ML estimates

* ScPo (space group P6₃/mmc, #194): ML-r2SCAN minimum plasma frequency 2.29 eV
* K₂CaPuO₄ (space group P2/m, #10): ML-r2SCAN ρ 5.36 g cm⁻³